Estimated by a model fitted to DFT

Q: What does surrogate r2SCAN+rVV10 give for Ce(111) on HfO2(100) (polar orthorhombic hafnia structure) (remark: this method failed a lab check: a work of adhesion's change between two substrates)?
A: The work of separation is 2 J/m^2.

Task: estimate the surrogate r2SCAN+rVV10 result for LaCuO3(11-20) deposited on CaTiO3(010) (remark: this method failed a lab check: work of separation).
Answer: work of separation 1.3 J/m^2